| Formula | Space group | System | Functional | Remark | Result |
|---|---|---|---|---|---|
| hexagonal WC(10-10) on top of rhombohedral NaInS2(10-14) | - | - | ML-r2SCAN+rVV10 with HSE06 band edges | this method failed a lab check | φ_Bn 0.86 eV |
| K2SrCeO4 | No. 10 | - | ML-r2SCANh | - | estimated E_gap 3.56 eV |
| CuNi2Al6 | No. 164 | - | ML-r²SCAN | - | B_0 121 GPa |
| junction between β-Al0.75In0.5Ga0.75O3 and β-Al0.75In0.25GaO3 (substrate: β-Al0.75Ga1.25O3(001)) | - | - | an ML model of a dielectric-dependent hybrid with spin–orbit coupling | this method failed a lab check | ΔE_c (β-Al0.75In0.25GaO3 relative to β-Al0.75In0.5Ga0.75O3) 0.46 eV |
| Y2ScFeAl3Si2 | No. 38 | - | ML-r²SCAN | - | B_0 96 GPa |
| As20Te61Se19 glass | - | - | ML-r2SCAN+rVV10 | a learned potential made the glass | Young's modulus E 18.0 GPa |
| 2L-TiTaS4 | - | - | ML-r2SCAN+rVV10 | this method failed a lab check | reversible work of separation per unit interface area 0.339 J/m^2 |
| aluminum orthoarsenate | No. 82 | (100) facet | ML-r²SCAN | - | E_vac − E_VBM 9.00 eV |
| La2Zr2O2N2I3F | C2/m | - | ML-r2SCAN+rVV10 | - | G-modulus 25.1 GPa |
| Li2RhGa | No. 216 | neutral Ga vacancy, in the gallium-rich limit | ML-r²SCAN | - | formation energy E_f 2.56 eV |
| LiSr3AlP2Se2 | No. 10 | - | ML-r²SCAN | - | r2SCAN electronic dielectric constant 5.91 |
| Ta4VRu3 | No. 47 | (112) facet | ML-GGA-PBEsol | - | work function 4.66 eV |
| AgTa on amorphous HfO2 | - | - | ML-r²SCAN | a learned potential made the glass; this method failed a lab check | effective work function (EWF) 3.80 eV |
| CsAgTiTe3 | No. 63 | - | ML-r2SCAN+rVV10 | - | B_0 27.7 GPa |
| junction between InGaAs (50% In) and GaP (substrate: GaAs(001)) | - | - | ML-HSE06 with spin–orbit coupling | this method failed a lab check | ΔE_c (GaP relative to In0.5Ga0.5As) 0.38 eV |
| Na3Sr3Bi2P | No. 189 | - | ML-r2SCAN+rVV10 | without LO-TO splitting | highest optical phonon frequency at Γ 239 cm⁻¹ |
| amorphous Co95Y5 | - | - | ML-r²SCAN | a learned potential made the glass; the modulus is about 15% above a fully relaxed glass's | Young's modulus E 142 GPa |
| trigonal Sb2Te(0001) on top of cubic KBr(100) | - | - | ML-r2SCAN+rVV10 with HSE06 band edges | this method failed a lab check | φ_Bn 3.19 eV |
| Co2UO2(PO4)2 | No. 2 | Co_U + U_Co antisite pair, charge: 0 | ML-r²SCAN | - | site-exchange energy for two neighboring atoms 3.50 eV |
| BaSiSe2S | No. 62 | N-for-Se substitution | ML-r2SCAN+rVV10 with HSE06 band edges | further charges may be stable | E(0/-1) - E_VBM 0.84 eV |
| Ra2PtScO6 | Fm-3m | - | ML-r²SCAN | - | estimated E_gap 0.00 eV |
| TbErPd3Pt3S8 | No. 223 | - | ML-HSE | 4f levels left out | estimated E_gap 0.15 eV |
| V8PdPtO24 | No. 6 | - | ML-HSE | - | estimated E_gap 1.71 eV |
| Sc3Si5 on InGaP2(110) | - | - | ML-r2SCAN with HSE06 band edges | this method failed a lab check | φ_Bn 0.68 eV |